Rough figures, taken from calculations and perturbed at random.

Modelling the Cu Σ17(223) GB (configuration 2) with two Si interstitials, in positions 1 and 2 with approximate r2SCAN (Ansatz, relaxing), one finds that the GB segregation energy E_seg per defect is about 0.07 eV.
Note on a (11-23) ruthenium grain boundary (form 2) with both the spacious and the compressed lattice site vacant: GB segregation energy E_seg per defect with approximate r2SCAN meta-GGA is about -1.5 eV.
The predicted GB segregation energy E_seg per defect for a Σ5(210) grain boundary in Cu with C at interstitial site 3 (2-fold supercell), using approximate r2SCAN meta-GGA, is about -1.3 eV.
The GB segregation energy E_seg per defect obtained with approximate r2SCAN meta-GGA for the Σ5(210) grain boundary of Rh doped interstitially with C at site 1 is about -0.50 eV.
